Properties predicted by machine learning for materials that may not exist (not first-principles results):

[ML-DFT (r2SCAN)] HfW gate on Al2O3, interfacial oxygen 4.5 nm⁻² (remark: a learned potential made the glass; this method failed a lab check): effective gate work function φ_m,eff = 3.8 eV
[ML-DFT (r2SCAN)] IrTe2 contact to ZnS(110): interfacial energy = 0.9 J/m^2
[ML-DFT (r2SCAN)] AgAu2 (I4/mmm, No. 139), (0 0 1) face: r²SCAN adsorption energy of H = 0.2 eV
[ML-DFT (r2SCAN)] RaMgO2 (Cmcm, No. 63), (1 3 0) face, from the bulk band edges: E_vac − E_VBM = 3.8 eV
[ML-r2SCAN+rVV10] Ho2Al2SeCl2F8 (Fddd), (031) surface (remark: 4f levels left out): E_vac − E_VBM = 6.8 eV
[ML-DFT (r2SCAN)] CsNpSi9CI3O23 (P6_3/mmc, No. 194): formation energy from the elements = -2.5 eV atom⁻¹
[ML-hybrid DFT (HSE06)] ScOCl (P4/nmm, No. 129), Cl-on-O antisite defect (remark: further charges may be stable): ε(+/0) − E_v = 4.9 eV
[ML-DFT (r2SCAN)] Ca2PbZr3O9 (Pnma): bulk modulus = 154 GPa